Estimates, from a fitted model

Columns: ML-estimated band gap [eV]; ML-estimated linear thermal expansivity [10⁻⁶/K]; ML-estimated shear modulus [GPa]; ML-estimated formation enthalpy [eV atom⁻¹]
KNb$_{2}$Br$_{3}$O$_{13}$ | 3.43 29.8 18.6 -1.04
Rb$_{2}$MgGe$_{3}$Se$_{8}$ | 2.15 19.9 10.7 -0.80
K$_{0.06}$Rb$_{1.94}$CoS$_{2}$ | 2.21 25.0 10.4 -1.07
CeErO3 | 2.95 9.5 66 -3.91
Ga$_{0.8}$Sb$_{1.2}$Te$_{0.15}$ | 0.61 9.6 27.2 -0.22
NdRb2NaCl6 | 6.31 32.0 10.2 -2.43
CsKZrS$_{3}$ | 2.46 23.1 13.6 -1.73
Dy0.8Ho0.2I3 | 3.34 24.5 8.4 -1.57
Sr$_{1.7}$La$_{0.3}$FeReO$_{6}$ | 0.43 9.1 62 -2.49
Na$_{2}$CdSi$_{2}$S$_{6}$ | 3.26 14.7 13.5 -1.04
Zn0.04Mg0.96Y2S4 (Pnma) | 3.28 8.1 24.8 -2.17
Nd$_{3}$WF$_{1.8}$Cl$_{1.2}$O$_{6}$ | 3.63 11.4 53 -3.36
Sn$_{0.39}$Ge$_{0.61}$Se | 0.96 14.0 17.4 -0.37
Rb2DyCu3Te4 | 1.24 22.5 16.4 -0.87
BiFe0.97Cr0.03O3 | 2.26 8.6 40.0 -1.49
Tl$_{4}$CdSe$_{3}$ | 0.88 19.9 11.8 -0.41
AsClPb3Se4 | 1.27 19.2 15.2 -0.47
Sm$_{2}$S$_{2.7}$O$_{0.3}$ | 2.59 12.1 37.6 -2.53
Au$_{0.38}$Pr$_{0.62}$VO$_{4}$ | 2.27 7.4 33.1 -2.55
Ca$_{2}$BaMoO$_{6}$ | 2.93 11.7 52 -2.90
Zn2PdO4 | 1.86 9.0 54 -1.25
Rb$_{2}$SnBr$_{5.7}$I$_{0.3}$ | 2.50 38.0 6.4 -1.41
Ag$_{2}$CdGe$_{0.95}$Sn$_{0.05}$S$_{4}$ | 2.23 5.7 17.1 -0.43
Yb(InS$_{2}$)$_{3}$ | 1.35 11.9 24.7 -1.09
In$_{3}$SbCl$_{6}$ | 2.96 28.0 7.4 -1.08
LiHf$_{0.7}$Ti$_{0.3}$Cu$_{3}$Se$_{4}$ | 1.84 11.6 20.2 -0.81
Bi1.66Sb0.34YO4Cl | 2.27 13.1 37.7 -2.18
Cu1.95Hg0.1Zn0.9Ge0.37Si0.64Se4 | 1.62 9.7 27.9 -0.47
KCeAl4Se8 | 2.51 13.4 16.5 -1.39
CaO$_{6}$PdSe | 2.17 9.8 55 -1.39
NaAg$_{2}$TeS$_{6}$ | 1.93 20.3 11.2 -0.27
Mn$_{0.01}$Cr$_{0.99}$InO$_{3}$ | 2.50 9.0 97 -2.12